According to ML-PBEsol + spin-orbit coupling, the Hf-Ga compound Hf2Ga in I4/mmm has a bulk resistivity at room temperature of 36.9 micro-ohm cm.
At the ML-r²SCAN+rVV10 with HSE06 band edges level, the MoB2(01-12) (R-3m)/La2Zr2O7(110) (Fd-3m) interface (remark: this method failed a lab check) shows an electron injection barrier of 1.86 eV.
At the ML-r²SCAN+U level, Ba5SrCo4Ga2Si3O21 in P2 shows a bulk modulus of 92 GPa.
According to ML-r2SCAN, 3C-SiC(001) with a TiGe2 overlayer has an areal energy density of the interface of 2.03 J m⁻².